Surrogate-model predictions

| crystal | symmetry | system | functional | remark | result |
|---|---|---|---|---|---|
| anatase TiO2 | No. 141 | N_O-Li_i | ML-predicted hybrid DFT (HSE06) | - | Eb (energy released on pairing) for Fermi level at the host's own trapped hole's level -2.07 eV |
| molybdenite (MoS2) | No. 194 | Al_Mo-Se_S | estimated hybrid DFT (HSE06) | - | Eb (energy released on pairing) for neutral defects 0.05 eV |
| zinc blende BN | - | diffusion of interstitial gold, 1+ charge state | ML-DFT (r2SCAN) | - | migration barrier 1.25 eV |
| wurtzite AlN | No. 186 | Cl_N-Se_N | ML-predicted hybrid DFT (HSE06) | - | Eb (energy released on pairing) for (Cl_N-Se_N)^{+1} from Cl_N^{0} + Se_N^{+1} 0.28 eV |
| bixbyite In2O3 | No. 206 | F_O-N_i | surrogate hybrid DFT (HSE06) | shallow levels aren't counted | (+2/+3) defect level above the top of the valence band 0.92 eV |
| zinc-blende SiGe | F-43m | Au on Si's site next to B on Si's site, an ordered alloy | ML-estimated hybrid DFT (HSE06) | - | Eb (energy released on pairing) for Fermi energy at the conduction band edge -0.43 eV |
| HfO2 | Pca21 | Na on Hf's site next to Te on O's site | estimated hybrid DFT (HSE06) | - | Eb (energy released on pairing) for (Na_Hf-Te_O)^{+3} from Na_Hf^{-1} + Te_O^{+4} 4.64 eV |
| wurtzite GaN | P63mc | Mo on Ga's site next to interstitial vanadium (V, which isn't a vacancy) | ML-estimated hybrid DFT (HSE06) | shallow levels aren't counted | (0/+1) defect level above the top of the valence band 2.66 eV |
| HfZrO4 | Pc | Cd on Hf's site next to Si on Hf's site, an ordered alloy | ML-estimated hybrid DFT (HSE06) | - | Eb (energy released on pairing) for (Cd_Hf-Si_Hf)^{+1} from Cd_Hf^{0} + Si_Hf^{+1} 0.85 eV |
| CuAu-I ordered In0.5Ga0.5As | - | O_As-V_Ga, long-range-ordered alloy | surrogate hybrid DFT (HSE06) | - | Eb (energy released on pairing) for (O_As-V_Ga)^{0} from O_As^{+1} + V_Ga^{-1} 1.28 eV |
| cubic Cu2O | No. 224 | Lu_Cu-Be_i | ML-estimated hybrid DFT (HSE06) | - | Eb (energy released on pairing) for (Lu_Cu-Be_i)^{+2} from Lu_Cu^{+1} + Be_i^{+1} 0.12 eV |
| 2H-WSe2 | P63/mmc | S on Se's site next to Sr on W's site | estimated hybrid DFT (HSE06) | - | Eb (energy released on pairing) for neutral defects 0.59 eV |
| hafnon (HfSiO4) | - | Se_O-H_i | ML-estimated hybrid DFT (HSE06) | - | Eb (energy released on pairing) for (Se_O-H_i)^{+5} from Se_O^{+4} + H_i^{+1} -0.96 eV |
| 4H-SiC | P63mc | Ag on Si's site next to Pt on C's site | ML-estimated hybrid DFT (HSE06) | shallow levels aren't counted | (-1/0) defect level below the bottom of the conduction band 1.43 eV |
| zinc blende GaAs | No. 216 | F_i-Li_i | ML-hybrid DFT (HSE06) | - | Eb (energy released on pairing) for (F_i-Li_i)^{0} from F_i^{-1} + Li_i^{+1} 0.55 eV |
| zinc blende InP | - | diffusion of interstitial nickel, 1+ charge state | surrogate DFT (r2SCAN) | - | migration barrier 0.52 eV |